# Approximate values from a learned model for materials that may not exist (not calculations)

According to ML-DFT-r2SCAN, amorphous Ta90Y10 oxynitride with 9% N (remark: a learned potential made the glass) has an estimated band gap including tail states of 3.11 eV.
According to ML-DFT-r2SCAN, trigonal Cu5NiAgPt5Au4 (space group P-3m1, trigonal) has an average linear thermal expansivity at T = 300 K of 13.3 ppm/°C.
At the ML-DFT-r2SCAN level, monoclinic ZnSnO3 (space group C2/c, monoclinic) shows an average linear thermal expansivity at T = 300 K of 7.4 ppm/°C.
According to ML-r²SCAN+U, the (001) surface plane of monoclinic Lu3Ta12NbO36 (space group Pm, monoclinic) (from the bulk band edges) has an ionisation energy of 5.04 eV.
According to ML-r²SCAN+rVV10, monoclinic C4H3BrClN3 (space group P2_1/c, monoclinic) has a hole effective mass mh* of 5.6 m_e.
According to ML-HSE06 with spin-orbit coupling where it matters, monoclinic Ga2AlO4 (space group C2/m, monoclinic) (carriers: both) has an average electron effective mass of 0.49 m_e.
According to ML-HSE06 on a learned potential's paths, V_Mg migration in orthorhombic Mg2GeTe4 (space group Pnma, orthorhombic) (ion charge: 2, path: the easiest) has an activation barrier for hopping of 0.75 eV.
At the ML-r²SCAN+U, with HSE06's ε∞ level, triclinic Y2CuGe4O12 (space group P-1, triclinic) shows a static k value of 8.6.